Task: estimate the ML-r²SCAN+rVV10 with HSE06 band edges result for a native bromine interstitial (Br(i)) in AgBrHgSe (#51) (remark: further charges may be stable).
Answer: transition level above valence band (0/-1) 0.89 eV

Task: estimate the ML-r²SCAN with HSE06 band edges result for a native tantalum interstitial (Ta(i)) in yttrium tantalum oxide (YTaO4) (#88) (remark: further charges may be stable).
Answer: transition level above valence band (0/-1) 5.00 eV

Task: estimate the ML-DFT-HSE06 result for barium on the sulfur site (BaS) in cesium dysprosium sulfide (CsDyS4) (#125) (remark: further charges may be stable; 4f levels left out).
Answer: transition level above valence band (0/-1) 1.29 eV

Task: estimate the ML-DD-RSH-CAM result for Bi on S's site in SiS2 (I-42d) (remark: further charges may be stable).
Answer: transition level above valence band (0/-1) 3.02 eV

Q: What does ML-DFT-HSE06 give for C on O's site in CaSeO4 (I41/a) (remark: further charges may be stable)?
A: The transition level above valence band (0/-1) is 4.20 eV.

Q: What does ML-r²SCAN with HSE06 band edges give for Mg on Ga's site in ZnGa2O4 (Imma) (remark: further charges may be stable)?
A: The transition level above valence band (0/-1) is 0.75 eV.

Q: What does ML-r²SCAN+rVV10 with HSE06 band edges give for nitrogen on the selenium site (NSe) in ordered ZrSe0.5S1.5 (#12) (remark: further charges may be stable)?
A: The transition level above valence band (0/-1) is 0.00 eV.

Task: estimate the ML-DD-RSH-CAM result for magnesium on the indium site (MgIn) in ordered In0.5Al0.5N (#122) (remark: further charges may be stable).
Answer: transition level above valence band (0/-1) 0.78 eV

Task: estimate the ML-DFT-HSE06 result for interstitial Si in NiSiO3 (P-1) (remark: further charges may be stable).
Answer: transition level above valence band (0/-1) 3.85 eV

Q: What does ML-r²SCAN with HSE06 band edges give for cobalt on the silicon site (CoSi) in Ca2O10Si2SnTi (#2) (remark: further charges may be stable)?
A: The transition level above valence band (0/-1) is 2.02 eV.

Q: What does ML-DFT-HSE06 give for a niobium antisite on the potassium site (NbK) in potassium niobium oxide (KNbO3) (#14) (remark: further charges may be stable)?
A: The transition level above valence band (0/-1) is 4.45 eV.

Q: What does ML-r²SCAN with HSE06 band edges give for lithium on the zinc site (LiZn) in calcium zinc arsenide (CaZn2As2) (#164) (remark: further charges may be stable)?
A: The transition level above valence band (0/-1) is 0.01 eV.

Task: estimate the ML-r²SCAN with HSE06 band edges result for yttrium on the sulfur site (YS) in IrSSi (#14) (remark: further charges may be stable).
Answer: transition level above valence band (0/-1) 0.71 eV

Task: estimate the ML-r²SCAN+rVV10 with HSE06 band edges result for manganese on the tin site (MnSn) in kesterite AgCuSe4SnZn (remark: further charges may be stable).
Answer: transition level above valence band (0/-1) 0.34 eV

Task: estimate the ML-r²SCAN+rVV10 with HSE06 band edges result for Al vacancy in AlAsSe3 (Cmc21) (remark: further charges may be stable).
Answer: transition level above valence band (0/-1) 0.29 eV

Task: estimate the ML-DFT-HSE06 result for a strontium vacancy (VSr) in strontium magnesium arsenide (SrMg2As2) (#164) (remark: further charges may be stable).
Answer: transition level above valence band (0/-1) 0.05 eV